Output of a DFT surrogate (not simulated directly).

SrHfN2 [R-3m] by ML-r2SCAN, without spin-orbit coupling, over all directions => conduction-band effective mass 0.28 m0
Y8Sc7MoO24 [P-1] by ML-DFT (r2SCAN) => conduction-band effective mass 4.3 m0